Machine-learning estimates, not calculations

Compound & Symmetry & System & Theory & Result \\
\hline
monoclinic HfO2 & - & first-neighbour pair formed by one Ti atom in place of a host Hf atom and an extra Cu atom between lattice sites & ML-HSE06 & binding energy of the pair in charge state +1 0.41 eV \\
wurtzite GaN & P63mc & 1NN complex of interstitial Li with a single Ge atom replacing Ga & surrogate HSE06 & binding energy with pair and constituents neutral -0.47 eV \\
wurtzite AlN & - & single Fe interstitial next to a single N interstitial & estimated HSE06 & pair binding energy (Fe_i(+1) + N_i(-1) → Fe_i–N_i(0)) 1.77 eV \\